Estimated by a model fitted to DFT

Crystal	Case	Method	Result
α-Al2O3	single Ga atom replacing Al as a nearest neighbour of Sc substituting for Al	ML-HSE06	charge-neutral pair binding energy 0.04 eV
4H-SiC	H_Si + V_Si complex carrying total charge -2	ML-predicted r2SCAN	energy barrier for diffusion (excluding formation) 3.57 eV